At the ML-r²SCAN+rVV10 level, K$_2$CdBi(SeH)Se$_3$ (P-1) shows a distance to the next valence band of 0.046 eV.

According to ML-r2SCAN, SrY2PtO6 (P21/c) has a distance to the next valence band of 0.016 eV.

At the ML-r2SCAN level, Pb$_2$UTeO$_8$ (P2$_1$/c) shows a distance to the next valence band of 0.123 eV.

According to ML-r2SCAN, Na2MgSnS4 (P-42m) has a distance to the next valence band of 0.009 eV.

According to ML-r²SCAN+rVV10, CdIn4As4S (R3m) has a distance to the next valence band of 0.000 eV.

According to ML-r2SCAN, CaAcTi(PO$_4$)$_3$ (R3c) has a distance to the next valence band of 0.014 eV.

At the ML-r2SCAN level, Rb$_3$Tl$_2$NpO$_6$ (C2/m) shows a distance to the next valence band of 0.361 eV.

At the ML-r²SCAN+rVV10 level, Cu6I5Br (P3m1) shows a distance to the next valence band of 0.003 eV.

According to ML-r2SCAN, MnPbC2S6 (P21/c) has a distance to the next valence band of 0.000 eV.

According to ML-r2SCAN, Rb2LiLuH6 (P-3m1) has a distance to the next valence band of 0.177 eV.

According to ML-r2SCAN, Sr$_4$H$_4$Se$_3$O$_6$ (P2$_1$) has a distance to the next valence band of 0.006 eV.

According to ML-r2SCAN, CaPtS$_2$ (Pmmm) has a distance to the next valence band of 0.751 eV.

At the ML-r²SCAN+rVV10 level, Cs4HgCl6 (P1) shows a distance to the next valence band of 0.010 eV.

At the ML-r²SCAN+rVV10 level, KTlHg$_2$Cl$_6$ (C2/c) shows a distance to the next valence band of 0.016 eV.

At the ML-r2SCAN level, SrPt(SO$_4$)$_2$ (C2/m) shows a distance to the next valence band of 0.382 eV.

According to ML-r²SCAN+rVV10, C19H16ClAl (C2) has a distance to the next valence band of 0.015 eV.